an ML model of a learned potential gives amorphous Si25.9Al11Y2.4O38.2N22.5 a density of 2.90 g/cm³.